Surrogate-model predictions

Crystal	Space group	Case	Theory	Migration barrier [eV]
CdTe	F-43m	Ta migration by the interstitial mechanism, zinc-blende, charge +1	ML-predicted r2SCAN	0.99